Task: estimate the ML-DFT-r2SCAN result for Sc5Ni4In (P4/mmm).
Answer: ε″(633 nm) 8.9

Q: What does ML-DFT-r2SCAN give for monoclinic Tm16Ge4Pd3Ru9 (P2_1/m)?
A: The intensity reflection coefficient at 633 nm is 52.3 %.

Task: estimate the ML-r²SCAN+rVV10 result for triclinic Pb4CrO4(PO4) (P-1).
Answer: hydrostatic pressure coefficient of the energy gap -31 meV/GPa

Task: estimate the ML-DFT-HSE06 result for Sn3O2F2 (Pnma).
Answer: estimated minimum direct band gap 3.01 eV